Machine-learning estimates, not calculations

BAs in F-43m, Si interstitial, q = -1, zinc-blende by ML-estimated r2SCAN → migration enthalpy 1.37 eV